Properties predicted by machine learning for possibly hypothetical materials (not first-principles results):

When the SrMoO<sub>4</sub>(001)/K(110) interface is calculated with ML-r2SCAN+rVV10 (remark: this method failed a lab check), the work of separation is 0.46 J/m². We ran ML-r2SCAN with hybrid band edges on amorphous Ti0.9Zr0.1O1.71N0.19 on monolayer MoS2 (remark: a learned potential made the glass; this method failed a lab check) and found that its electron barrier is 0.43 eV. We ran ML-r2SCAN with HSE06's shift on amorphous Si63B37 oxynitride with 11% N (remark: a learned potential made the glass; this method failed a lab check) and found that its estimated Tauc gap is 6.28 eV. We ran ML-r2SCAN on double half-Heusler Ti<sub>2</sub>Ni<sub>2</sub>InSb and found that its electronic permittivity is 23.3. We ran ML-r2SCAN+rVV10 with HSE06 band edges on I4/mcm KN<sub>3</sub>(112) on I-42d CuGaSe<sub>2</sub>(110) and found that its valence offset (film less substrate) is -2.25 eV. When Sc3UTe (C2/c) is calculated with ML-r2SCAN, the plasma frequency is 1.38 eV. We ran ML-HSE06 on the MnVO<sub>4</sub> (100) surface (I4<sub>1</sub>md) (from the bulk band edges) and found that its ionization potential is 7.61 eV. We ran ML-r2SCAN on RuRhPt<sub>4</sub> (P4/mmm) and found that its energy of formation is -0.03 eV per atom. When Pa-3 ZnSe2(100) on I4/mmm Sr2ZnN2(001) is calculated with ML-r2SCAN+rVV10 with HSE06 band edges, the valence offset (film less substrate) is -0.71 eV. We ran ML-r2SCAN+rVV10 on amorphous Ti<sub>56</sub>As<sub>6</sub>Te<sub>38</sub> (remark: a learned potential made the glass) and found that its formation energy is -0.52 eV/atom. We ran ML-HSE06 on stoppaniite (Be<sub>3</sub>Fe<sub>2</sub>Si<sub>6</sub>O<sub>18</sub>) and found that its electronic permittivity is 2.71. When the SrMgPdSn<sub>2</sub> (001) surface (P4/nmm) is calculated with ML-RPBE, the adsorption energy of H by RPBE is -0.02 eV. When crystalline NiRh on amorphous Al2O3 is calculated with ML-r2SCAN (remark: a learned potential made the glass), the unrelaxed work of separation is 1.30 J/m². When amorphous Si<sub>0.77</sub>Sc<sub>0.23</sub>O<sub>0.665</sub>N<sub>0.813</sub> is calculated with ML-r2SCAN+rVV10 (remark: a learned potential made the glass), the Young's modulus is 156 GPa. When Fe<sub>59</sub>B<sub>20</sub>Ti<sub>14</sub>Ni<sub>7</sub> glass is calculated with ML-r2SCAN (remark: a learned potential made the glass; the modulus is about 15% above a fully relaxed glass's), the Young's modulus is 162 GPa. We ran ML-r2SCAN+rVV10 on the Zn<sub>8</sub>Te<sub>7</sub>Se (110) surface (F-43m) (from the bulk band edges) and found that its ionization potential is 5.42 eV. We ran ML-r2SCAN+U on Co<sub>3</sub>B<sub>7</sub>O<sub>13</sub>Br (F222) (remark: without LO-TO splitting) and found that its top optical phonon is 1267 cm⁻¹. When amorphous Sb<sub>21</sub>Ag<sub>7</sub>Se<sub>72</sub> is calculated with ML-r2SCAN+rVV10 (remark: a learned potential made the glass), the density is 5.18 g/cm³. When a TiSe/Si(111) stack, with Al segregated at the interface is calculated with ML-r2SCAN with HSE06 band edges (remark: this method failed a lab check), the electron barrier is 0.52 eV. When the CaEr<sub>2</sub>Te<sub>4</sub> (210) surface (Pnma) is calculated with ML-r2SCAN (remark: 4f levels left out), the ionization potential is 5.36 eV. We ran ML-r2SCAN on Mo<sub>3</sub>RuB<sub>2</sub> (Fmm2) and found that its estimated band gap is 0.00 eV. We ran ML-r2SCAN on MgW<sub>2</sub>O<sub>7</sub> (P2<sub>1</sub>/c) and found that its mean electron mass is 3.4 electron masses. When MgU3GaPb9 (P-62m) is calculated with ML-PBEsol, the bulk modulus is 61 GPa. When the LaPtSc (10-12) surface (P6<sub>3</sub>/mmc) is calculated with ML-r2SCAN, the work function is 3.05 eV.